Properties predicted by machine learning for known or invented materials

thallium in aluminum at 650 K by ML-r²SCAN => Gibbs energy of GB segregation -0.7 eV